A fitted model's guesses:

When amorphous Ti57Sn43 oxide is calculated with ML-r²SCAN+rVV10 (remark: a learned potential made the glass), the Young's modulus (Y) is 124 GPa.
When amorphous Sc2O3-doped ZrO2 (17 mol% Sc2O3) is calculated with ML-r²SCAN+rVV10 (remark: a learned potential made the glass), the Young's modulus (Y) is 141 GPa.
When amorphous Na2O-doped SiO2 (12.4 mol% Na2O) is calculated with ML-r²SCAN+rVV10 (remark: a learned potential made the glass), the Young's modulus (Y) is 57 GPa.
When amorphous Co84Pb16 is calculated with ML-r2SCAN (remark: a learned potential made the glass; the modulus is about 15% above a fully relaxed glass's), the Young's modulus (Y) is 93 GPa.
When amorphous Si68Ca26B6 oxynitride with 49% N is calculated with ML-r²SCAN+rVV10 (remark: a learned potential made the glass), the Young's modulus (Y) is 116 GPa.
When a-ZrO2-HfO2-Ta2O5-SrO (28.6 mol% HfO2, 9.9 mol% Ta2O5 and 4.4 mol% SrO, balance ZrO2) is calculated with ML-r²SCAN+rVV10 (remark: a learned potential made the glass), the Young's modulus (Y) is 129 GPa.
We ran ML-r²SCAN+rVV10 on Al84Co16 amorphous alloy (mass density 2.066 g cm⁻³) (remark: a learned potential made the glass) and found that its Young's modulus (Y) is 111 GPa.
When a-Se47In33Si20 is calculated with ML-r²SCAN+rVV10 (remark: a learned potential made the glass), the Young's modulus (Y) is 31.4 GPa.
We ran ML-r²SCAN+rVV10 on a-Te49Ga24Se22Ge5 (remark: a learned potential made the glass) and found that its Young's modulus (Y) is 24.0 GPa.
We ran ML-r²SCAN+rVV10 on a-Te92N8 (mass density 2.383 g cm⁻³) (remark: a learned potential made the glass) and found that its Young's modulus (Y) is 26.8 GPa.
We ran ML-r²SCAN+rVV10 on a-La0.73Hf0.27O1.34N0.2 (remark: a learned potential made the glass) and found that its Young's modulus (Y) is 88 GPa.
When a-In0.47Zn0.46Sn0.07O1.305 is calculated with ML-r²SCAN+rVV10 (remark: a learned potential made the glass), the Young's modulus (Y) is 105 GPa.